Crystal & Space group & Method & ρλ [×10⁻¹⁶ Ω m²] \\
\hline
Fe2Mn2Ti8Si2Ge & C2/m, No. 12 & ML-r²SCAN & 33.1 \\
PdRu2La2 & Immm, No. 71 & ML-r²SCAN & 14.8 \\
Zn5PdY2 & Cmcm, No. 63 & ML-r²SCAN & 17.2 \\
Cu2Hf2Ti & C2/m, No. 12 & ML-r²SCAN & 20.7 \\
Bi2Sn2Mg & P4/mbm, No. 127 & ML-r2SCAN+rVV10 & 18.9 \\
Ru4TcW3 & I4/mmm, No. 139 & ML-r²SCAN & 7.9 \\
RhNi5Mo6 & Pmm2, No. 25 & ML-r²SCAN & 10.3 \\
Pt4Ir2Ga3Y2 & P-62m, No. 189 & ML-r²SCAN & 19.8 \\
CuCo2Ge2Te3O4 & P4mm, No. 99 & ML-r²SCAN & 33.3 \\
Cu5IrY6 & Cmmm, No. 65 & ML-r²SCAN & 14.0 \\
Mo2NiS4 & Fd-3m, No. 227 & ML-r²SCAN & 34.0 \\
BaCaAl & P21/c & ML-r²SCAN & 55.3 \\
NiMo6Te8 & P-1 & ML-r²SCAN & 108 \\
Sn3Ga5 & P-62c, No. 190 & ML-r2SCAN+rVV10 & 9.6 \\
AgAuZr4C2 & P-6m2, No. 187 & ML-r²SCAN & 17.0 \\
MgCaSr2N & P4/mmm, No. 123 & ML-r2SCAN+rVV10 & 32.6 \\